Calculated results with some random noise added

Calculations on N replacing O in periclase (magnesia) with approximate HSE06 (remark: N_O(+4) may not be converged) yield a transition level above valence band (+4/+3) of 0.51 eV.
With approximate HSE06, we obtain for Al on Hf's site next to In on Hf's site in monoclinic HfO2 in P21/c (remark: the host may rearrange around Al_Hf–In_Hf(0)) a transition level above valence band (0/-2) of 1.96 eV.
Calculations on Al replacing B paired with a N vacancy in hexagonal boron nitride with approximate HSE06 yield a transition level above valence band (+1/0) of 1.96 eV.
Calculations on Ta replacing Zr in monoclinic zirconium oxide in P2$_1$/c with approximate HSE06 yield a transition level above valence band (+1/0) of 4.52 eV.
With approximate HSE06, we obtain for Al replacing Ga paired with the F interstitial in indium gallium zinc oxide in P2/m (an ordered alloy) (remark: Al_Ga–F_i(+1) can rearrange into a lower defect; Al_Ga–F_i can rearrange into a lower defect) a transition level above valence band (+1/0) of 0.39 eV.
Calculations on Ag replacing Zn paired with In replacing Zn in wurtzite zinc(II) oxide with approximate HSE06 yield a transition level above valence band (+1/0) of 0.32 eV.
With approximate HSE06, we obtain for Zn on Ga's site next to a vacancy of N in wurtzite GaN in P63mc a transition level above valence band (+2/0) of 0.6 eV.
With approximate HSE06, we obtain for N replacing O paired with P replacing Si in quartz (silicon dioxide) in P3$_2$21 (remark: the host may rearrange around N_O–P_Si(-2)) a transition level above valence band (0/-2) of 7.2 eV.
With approximate HSE06, we obtain for Ge replacing Al paired with Zr replacing Al in alpha-aluminium oxide in R-3c (remark: some electrons of Ge_Al–Zr_Al(-3) may be the host's own) a transition level above valence band (-2/-3) of 8.51 eV.
Calculations on P replacing Si paired with the O interstitial in 4H-carborundum with approximate HSE06 yield a transition level above valence band (+1/-1) of 1.95 eV.
With approximate HSE06, we obtain for B replacing Si paired with N replacing O in hafnium orthosilicate in I4$_1$/amd (remark: B_Si–N_O(+1) has rearranged away from the named sites) a transition level above valence band (+1/-1) of 2.28 eV.
Calculations on B replacing Al paired with Ge replacing Al in wurtzite aluminium nitride with approximate HSE06 yield a transition level above valence band (+1/-1) of 4.34 eV.
With approximate HSE06, we obtain for N on Se's site next to Nb on W's site in 2H-WSe2 in P63/mmc a transition level above valence band (-1/-2) of 0.99 eV.
With approximate HSE06, we obtain for a substitutional Sn atom paired with a substitutional Sn atom in carbon in Fd-3m (remark: Sn_C–Sn_C(0) may not be converged; Sn_C–Sn_C(-2) may not be converged) a transition level above valence band (0/-2) of 5.34 eV.
Calculations on F on O's site next to S on O's site in β-Ga2O3 in C2/m with approximate HSE06 yield a transition level above valence band (+3/+1) of 0.83 eV.
Calculations on Si replacing La paired with Zr replacing La in hexagonal lanthanum(III) oxide with approximate HSE06 (remark: the host may rearrange around Si_La–Zr_La(0); the host may rearrange around Si_La–Zr_La(-2)) yield a transition level above valence band (0/-2) of 4.52 eV.
Calculations on Al replacing Hf paired with F replacing O in ordered Hf$_{0.5}$Zr$_{0.5}$O$_2$ in Pc (an ordered alloy) with approximate HSE06 yield a transition level above valence band (+1/0) of 0.7 eV.
With approximate HSE06, we obtain for Zr replacing Y paired with an O vacancy in C-type yttrium(III) oxide a transition level above valence band (-1/-2) of 5.55 eV.
Calculations on a substitutional C atom paired with a substitutional N atom in germanium-I with approximate HSE06 yield a transition level above valence band (-1/-2) of 0.07 eV.
Calculations on Be replacing B paired with Be replacing B in cubic boron monoarsenide in F-43m with approximate HSE06 yield a transition level above valence band (-1/-2) of 0.62 eV.
Calculations on C replacing O paired with C replacing O in cubic indium sesquioxide with approximate HSE06 (remark: C_O–C_O(+6) may not be converged; a level of C_O–C_O may be missing) yield a transition level above valence band (+6/+4) of 0.62 eV.
With approximate HSE06, we obtain for a Si vacancy in zincblende Si$_{0.5}$Ge$_{0.5}$ (an ordered alloy) a transition level above valence band (-1/-2) of 0.41 eV.
Calculations on a vacancy of O next to a vacancy of O in cubic Sc2O3 in Ia-3 with approximate HSE06 yield a transition level above valence band (+1/0) of 4.51 eV.
Calculations on Ti on Ge's site in alpha-quartz GeO2 in P3121 with approximate HSE06 yield a transition level above valence band (+1/0) of 0.26 eV.